Surrogate-model predictions

[ML-r²SCAN+rVV10] film of InBi(001) [P4/nmm] on Nb3Al2C(100) [P4_132]: W_sep = 2.05 J m⁻²
[ML-r²SCAN+rVV10] film of Pt2Ge(10-11) [P-62m] on YNi2(110) [Fd-3m]: W_sep = 3.9 J m⁻²
[ML-r²SCAN+rVV10] film of Tc(10-10) [P6_3/mmc] on Mg3Sb2(0001) [P-3m1] (remark: this method failed a lab check: work of separation): W_sep = 2.21 J m⁻²
[ML-r²SCAN+rVV10] Fm-3m ZrB12(100) on Fm-3m NaBr(100) (remark: this method failed a lab check: work of separation): W_sep = 0.43 J m⁻²